These calculated values have been blurred a little, so none is exact

α-Al<sub>2</sub>O<sub>3</sub> (R-3c, rhombohedral), Ge-Ga pair (GeAl–GaAl) by approximate HSE06 -> association energy (Ga<sub>Al</sub><sup>0</sup> + Ge<sub>Al</sub><sup>+</sup> ⇌ (Ga<sub>Al</sub>-Ge<sub>Al</sub>)<sup>+</sup>, > 0 is attractive) -0.24 eV
4H-SiC (P63mc), B on C's site next to a vacancy of C by approximate HSE06 -> association energy (B<sub>C</sub><sup>-</sup> + v<sub>C</sub><sup>2+</sup> ⇌ (B<sub>C</sub>-v<sub>C</sub>)<sup>+</sup>, > 0 is attractive) 0.95 eV
HfO2 (Pca21), La on Hf's site next to Mg on Hf's site by approximate HSE06 (remark: the host may rearrange around La_Hf–Mg_Hf(+2); the host may rearrange around La_Hf(+2); the host may rearrange around Mg_Hf(+1)) -> association energy (Fermi level at the host's own trapped hole's level, > 0 is attractive) 0.97 eV
β-Ga<sub>2</sub>O<sub>3</sub>, In-F pair (InGa–FO) by approximate HSE06 -> association energy (Fermi energy at mid-gap, > 0 is attractive) 0.35 eV